These calculated values have been blurred a little, so none is exact.

Modelling P-3m1 AgScSe2(10-10) on P4/nmm NdOCl(001) (remark: 4f levels left out) with approximate r²SCAN+rVV10 with HSE06 band edges, one finds that the valence offset (film less substrate) is about 2.59 eV.
Approximate r²SCAN+rVV10 with HSE06 band edges puts the valence offset (film less substrate) for monoclinic AlWO4 (20-1) on a tetragonal CdSnP2 (101) substrate at -1.6 eV.
For tetragonal Y2Ge2O7 (001) on a cubic LaP (100) substrate, the valence offset (film less substrate) expected from approximate r²SCAN+rVV10 with HSE06 band edges is about -3.47 eV.
With the approximate r²SCAN+rVV10 with HSE06 band edges functional, the valence offset (film less substrate) for monoclinic HfZrO4 (001) [ferroelectric hafnia (100)] on an orthorhombic Ba2ZnBi2 (010) substrate works out to -5.0 eV.
The valence offset (film less substrate) obtained with approximate r²SCAN+rVV10 with HSE06 band edges for cubic Mg2Si (111) on an orthorhombic Sb2Se3 (100) substrate is about 1.29 eV.
The approximate r²SCAN+rVV10 with HSE06 band edges data give the valence offset (film less substrate) for tetragonal CoF2 (100) on a SnSe (100) [Pnma] substrate as -2.89 eV.
Approximate r²SCAN+rVV10 with HSE06 band edges predicts the valence offset (film less substrate) for tetragonal Ga2AsP (100) [zincblende (110)] on a cubic CeO2 (110) substrate to be 3.32 eV.
Applied to P-4m2 Si3Ge(112) [diamond structure (110)] on Ia-3 Gd2O3(110) (remark: 4f levels left out), approximate r²SCAN+rVV10 with HSE06 band edges gives the valence offset (film less substrate) as 3.9 eV.
Our approximate r²SCAN+rVV10 with HSE06 band edges estimate of the valence offset (film less substrate) for cubic AgCl (110) on a tetragonal FeF2 (110) substrate is -0.38 eV.
The approximate r²SCAN+rVV10 with HSE06 band edges value of the valence offset (film less substrate) for trigonal BaMg2Sb2 (0001) on a monoclinic SnNb2O6 (100) substrate is about 1.34 eV.
With the approximate r²SCAN+rVV10 with HSE06 band edges functional, the valence offset (film less substrate) for orthorhombic Sc2Te3 (001) on a tetragonal BiOBr (001) substrate works out to 3.3 eV.
For tetragonal ZrO2 (001) on a tetragonal AgTaF6 (001) substrate, we find the approximate r²SCAN+rVV10 with HSE06 band edges valence offset (film less substrate) to be about -0.01 eV.
In approximate r²SCAN+rVV10 with HSE06 band edges, the valence offset (film less substrate) associated with rhombohedral NdAlO3 (10-11) on an orthorhombic RuP2 (010) substrate (remark: 4f levels left out) is -1.48 eV.
Here the valence offset (film less substrate) for Pbam PbZrO3(001) on P-4m2 AlInP2(100) [zincblende (110)] is given by approximate r²SCAN+rVV10 with HSE06 band edges as about -2.48 eV.
The approximate r²SCAN+rVV10 with HSE06 band edges result for the valence offset (film less substrate) of P-4m2 AlInP2(112) [zincblende (110)] on P-3m1 SnSe2(0001) is 0.20 eV.
Approximate r²SCAN+rVV10 with HSE06 band edges valence offset (film less substrate) for cubic Rb2O (110) on a cubic Mg3P2 (110) substrate: about -0.5 eV.
In approximate r²SCAN+rVV10 with HSE06 band edges, the valence offset (film less substrate) associated with tetragonal ZnSnAs2 (100) on a cubic BeSe (100) substrate is 1.40 eV.
